Q: What does ML-r2SCAN give for CaBiTi(AsO4)3 in R3c?
A: The single-crystal elastic constant C12 is 83 GPa.

Q: What does ML-r2SCAN give for Gd2Fe2Pt10Rh2Pb in #71?
A: The single-crystal elastic constant C12 is 149 GPa.

Task: estimate the ML-r2SCAN result for Ti6CrAs2 in #189.
Answer: single-crystal elastic constant C12 94 GPa

Task: estimate the ML-r2SCAN result for Li2ThAs3 in #12.
Answer: single-crystal elastic constant C12 29 GPa

Task: estimate the ML-r2SCAN result for Ta5AuC4 in #194.
Answer: single-crystal elastic constant C12 165 GPa

Q: What does ML-r2SCAN+rVV10 give for C13H18ClNO2S in #2?
A: The single-crystal elastic constant C12 is 8 GPa.

Task: estimate the ML-r2SCAN result for scandium monoboride in #45.
Answer: single-crystal elastic constant C12 47 GPa

Q: What does ML-r2SCAN give for Sc3Cu2Ag3 in #189?
A: The single-crystal elastic constant C12 is 73 GPa.

Task: estimate the ML-r2SCAN result for Sr2Ga8IrPd4Pb in C2/m.
Answer: single-crystal elastic constant C12 62 GPa

Task: estimate the ML-r2SCAN result for GdTaO4 in C2/c.
Answer: single-crystal elastic constant C12 86 GPa

Q: What does ML-r2SCAN give for Zn4SeO3 in #160?
A: The single-crystal elastic constant C12 is 98 GPa.

Task: estimate the ML-r2SCAN result for Y3CuZn4 in #123.
Answer: single-crystal elastic constant C12 54 GPa

Task: estimate the ML-r2SCAN result for Hf5Rh3 in #12.
Answer: single-crystal elastic constant C12 130 GPa

Task: estimate the ML-r2SCAN result for Ca2Cu4SbAs3 in P-4m2.
Answer: single-crystal elastic constant C12 64 GPa

Task: estimate the ML-r2SCAN result for Ca8ThScTe14 in #82.
Answer: single-crystal elastic constant C12 23 GPa

Task: estimate the ML-r2SCAN result for Cu4FeBi in #124.
Answer: single-crystal elastic constant C12 80 GPa